Formula & Symmetry & Functional & Remark & Result \\
\hline
C2/m CuAl(001)/P2₁/c As₂Se₃(010) stack & - & ML-r²SCAN+rVV10 with HSE06 band edges & this method failed a lab check & hole barrier height 0.88 eV \\
CuMn3Rh8Se16 & R3m & ML-r2SCAN & - & DOS at the Fermi level 0.261 per eV per atom \\